Surrogate-model predictions

fcc Co(110) with a TaGe₂(101̄0) overlayer; estimated r2SCAN+rVV10; ideal work of separation (W_sep): 4.15 J m⁻²
I4/mmm Gd2BiO2(001) on Fm-3m Al(110); estimated r2SCAN+rVV10; ideal work of separation (W_sep): 2.01 J m⁻²
Pb(001)/YAlO₃(001) (orthorhombic perovskite type); estimated r2SCAN+rVV10 (remark: this method failed a lab check: a work of adhesion's change between two substrates); separation work: 0.5 J m⁻²
Pm-3m BaSnO3(110) on P4/nmm BiOI(001); estimated r2SCAN+rVV10; ideal work of separation (W_sep): 0.34 J m⁻²
α-W(110) with an AuSn₄(110) overlayer; estimated r2SCAN+rVV10; ideal work of separation (W_sep): 2.89 J m⁻²
Fm-3m Ag(110) on R-3 Y6WO12(10-11); estimated r2SCAN+rVV10 (remark: this method failed a lab check: work of separation); ideal work of separation (W_sep): 1.2 J m⁻²
NiGe(001) with a CoSi₂(111) overlayer; estimated r2SCAN+rVV10; ideal work of separation (W_sep): 2.3 J m⁻²
V₂C(010) with a V₆C₅(0001) overlayer; estimated r2SCAN+rVV10; ideal work of separation (W_sep): 5.77 J m⁻²
CoGe(110) with a Cu(111) overlayer; estimated r2SCAN+rVV10; ideal work of separation (W_sep): 3.1 J m⁻²
RuAl(110) with a La₂BiO₂(101) overlayer; estimated r2SCAN+rVV10; ideal work of separation (W_sep): 1.98 J m⁻²
TiSi(001) with a HoHg(110) overlayer; estimated r2SCAN+rVV10; ideal work of separation (W_sep): 2.32 J m⁻²
MoB(001) with a NbAs₂(201̄) overlayer; estimated r2SCAN+rVV10; ideal work of separation (W_sep): 2.41 J m⁻²